Machine-learning estimates, not calculations

ML-DFT-HSE06 predicts that the La-vacancy pair (La_Al–v_Al) in AlN has a binding energy (positive if they attract) (La_Al(0) + v_Al(-3) → La_Al–v_Al(-3)) of 0.85 eV.
surrogate DFT-HSE06 gives the Ti-H pair (Ti_Si–H_i) in sinoite (Si2N2O) a binding energy (positive if they attract) (Ti_Si(-2) + H_i(-1) → Ti_Si–H_i(-3)) of -0.58 eV.
ML-estimated DFT-HSE06 predicts that Ca on Al's site next to Sn on Al's site in rhombohedral LaAlO3 (space group R-3c) (remark: shallow levels aren't counted) has a transition level below conduction band (0/-1) of 0.24 eV.
ML-predicted DFT-HSE06 gives the Ca-I pair (Ca_Ga–I_N) in GaN a binding energy (positive if they attract) (Fermi level at mid-gap) of 1.25 eV.
estimated DFT-HSE06 predicts that the Be-Sc pair (Be_Y–Sc_Y) in bixbyite Y2O3 has a binding energy (positive if they attract) (Be_Y(+1) + Sc_Y(0) → Be_Y–Sc_Y(+1)) of 0.37 eV.
ML-DFT-HSE06 gives the Zr-Ni pair (Zr_Mo–Ni_i) in 2H-MoS2 (space group P6_3/mmc, hexagonal) (remark: shallow levels aren't counted) a transition level above valence band (0/-1) of 0.15 eV.
estimated DFT-HSE06 predicts that the Cr-O pair (Cr_i–O_i) in InGaZnO4 (space group P2/m, monoclinic) (chemically ordered alloy) has a binding energy (positive if they attract) (between neutral defects) of 1.65 eV.
ML-DFT-HSE06 predicts that the B-Cu pair (B_Hf–Cu_i) in HfO2 (space group Pca2_1, orthorhombic) has a binding energy (positive if they attract) (B_Hf(-1) + Cu_i(+2) → B_Hf–Cu_i(+1)) of 2 eV.
estimated DFT-r2SCAN gives migration of the Na_N–v_N pair in TiN a migration barrier of 3.39 eV.
estimated DFT-HSE06 predicts that the Cu-La pair (Cu_Ga–La_Ga) in GaAs has a binding energy (positive if they attract) (Cu_Ga(-2) + La_Ga(0) → Cu_Ga–La_Ga(-2)) of 0.12 eV.
estimated DFT-r2SCAN predicts that Co migration by the interstitial mechanism in GeO2 (space group P42/mnm) (rutile, charge 0) has a migration barrier of 0.28 eV.
estimated DFT-HSE06 predicts that the F-Ge pair (F_P–Ge_In) in InP (remark: shallow levels aren't counted) has a transition level above valence band (+1/0) of 1.29 eV.
ML-predicted DFT-r2SCAN predicts that C migration by the vacancy mechanism in In2O3 (space group Ia-3) (bixbyite, on O's site, paired with a vacancy of O, charge -2) has a migration barrier of 2.54 eV.
surrogate DFT-HSE06 predicts that the Mg-Sn pair (Mg_Ge–Sn_Ge) in zinc-blende SiGe (chemically ordered alloy) has a binding energy (positive if they attract) (Mg_Ge(0) + Sn_Ge(0) → Mg_Ge–Sn_Ge(0)) of 0.24 eV.
ML-predicted DFT-r2SCAN gives interstitial Si (Si_i) diffusion in WS2 (space group P6_3/mmc, hexagonal) (bulk 2H, q = +2) a migration barrier of 1.26 eV.
ML-estimated DFT-HSE06 gives the Cu-Li pair (Cu_i–Li_i) in Si (remark: shallow levels aren't counted) a transition level above valence band (+2/+1) of 0.6 eV.
ML-predicted DFT-HSE06 gives the Ag-Ba pair (Ag_Ga–Ba_Ga) in GaSb (remark: shallow levels aren't counted) a transition level below conduction band (0/-1) of 0.67 eV.
ML-estimated DFT-HSE06 gives the La-Zn pair (La_Zn–Zn_i) in ZnO a binding energy (positive if they attract) (Fermi level at the conduction band's bottom) of -0.3 eV.
ML-DFT-HSE06 predicts that the B-Mn pair (B_Ga–Mn_i) in monoclinic Ga2O3 has a binding energy (positive if they attract) (Fermi level at the conduction band's bottom) of 0.71 eV.
ML-estimated DFT-HSE06 gives the C-Sb pair (C_O–Sb_Al) in alpha-Al2O3 a binding energy (positive if they attract) (C_O(+4) + Sb_Al(+2) → C_O–Sb_Al(+6)) of -2.25 eV.
ML-DFT-HSE06 predicts that P on Zr's site next to W on Zr's site in monoclinic ZrO2 (space group P21/c) has a binding energy (positive if they attract) (between neutral defects) of 0.4 eV.
ML-predicted DFT-r2SCAN predicts that I migration by the vacancy mechanism in NiSi (space group Pnma) (orthorhombic, on Si's site, paired with a vacancy of Si) has a migration barrier of 1.8 eV.
ML-DFT-HSE06 predicts that P on C's site next to interstitial Ni in 4H-SiC (space group P63mc) has a binding energy (positive if they attract) (P_C(+1) + Ni_i(+1) → P_C–Ni_i(+2)) of -0.39 eV.
surrogate DFT-r2SCAN gives interstitial Co (Co_i) diffusion in HfSiO4 (space group I4_1/amd, tetragonal) (zircon-type, q = +3) a migration barrier of 1.07 eV.